- Cu6HfPb3Pt2Y7 [Cmmm, No. 65]: ML-r²SCAN enthalpy of formation -0.57 eV per atom
- PaSeCl2 [P21/m]: ML-r²SCAN+rVV10 enthalpy of formation -2.00 eV per atom
- CaSi2Sb [P21/m]: ML-r²SCAN enthalpy of formation -0.35 eV per atom
- AuScSe4Zn2 [I-42m, No. 121]: ML-r²SCAN ion-clamped dielectric constant (r²SCAN) 7.27
- NaNbO3/LaAl0.5Sc0.5O3 on Sr0.5Ca0.5HfO3(001): an ML model of a dielectric-dependent hybrid + spin-orbit coupling (remark: this method failed a lab check) ΔEv (NaNbO3 relative to LaAl0.5Sc0.5O3) 0.28 eV
- FeO7Ra3Sb [I4mm, No. 107]: ML-r²SCAN+U and HSE06 optical permittivity ε_opt 4.26
- Ge6Mn6U [Immm, No. 71], neutral V_Mn center, manganese-rich environment: ML-r²SCAN E_f 1.23 eV
- barium zirconium borate (BaZr(BO3)2) [P21/m, No. 11]: ML-r²SCAN me* 2.27 m0
- InS(101) on top of SiC(110) [F-43m], fit 3: ML-r²SCAN+rVV10 (remark: this method failed a lab check) interface separation energy 1.60 J/m²
- O12Sr7Ta2 [R32, No. 155], N_O center: ML-HSE (remark: further charges may be stable) (-1/0) thermodynamic transition level above the valence band edge 1.97 eV
- Nb5Si3/4H-SiC(0001) interface: ML-r²SCAN with HSE06 band edges (remark: this method failed a lab check) electron injection barrier 1.27 eV
- B2BaH2O5 [P2/c, No. 13], neutral V_Ba center, barium-rich environment: ML-r²SCAN E_f 11.09 eV
- AuGaSiO5 [P21/c]: ML-r²SCAN+rVV10 me* 3.6 m0
- AgCuSnTe3 [P21/m, No. 11]: ML-r²SCAN+rVV10 bulk modulus B0 39.5 GPa
- Al3Au4Ni2Th3Tl3 [Pmm2, No. 25]: ML-r²SCAN enthalpy of formation -0.52 eV per atom
- P-3m1 CaO2H2(0001) on P63/mmc CuAlO2(10-10): ML-r²SCAN+rVV10 with HSE06 band edges ΔEv (CaO2H2 relative to CuAlO2) -1.32 eV
- In0.1875Ga0.8125As0.0625Sb0.9375/MgS0.625Te0.375 on InP(001): ML-HSE06 + spin-orbit coupling (remark: this method failed a lab check) ΔEv (In0.1875Ga0.8125As0.0625Sb0.9375 relative to MgS0.625Te0.375) 1.86 eV
- Ga31HoO48 [P1, No. 1]: ML-r²SCAN (remark: without LO-TO splitting) maximum zone-center phonon frequency (no LO-TO splitting) 759 cm-1
- Rb2ScPuO6 [Fm-3m]: ML-HSE optical permittivity ε_opt 4.76
- junction between GaSb and Al0.875Ga0.125Sb, pseudomorphic on In0.375Al0.625Sb(001): ML-HSE06 + spin-orbit coupling (remark: this method failed a lab check) ΔEv (GaSb relative to Al0.875Ga0.125Sb) 0.44 eV
- interface between Mg3Ba and ZrO2: ML-r²SCAN (remark: a learned potential made the glass; this method failed a lab check) gate electrode EWF 3.52 eV
- C8H10MnN12 [P-1]: ML-r²SCAN+rVV10 me* 6.8 m0
- Sr4FeO [Cmcm], (112) surface: ML-r²SCAN WF 2.54 eV
- VSi2/GaN(10-10) interface: ML-r²SCAN with HSE06 band edges (remark: this method failed a lab check) electron injection barrier 0.66 eV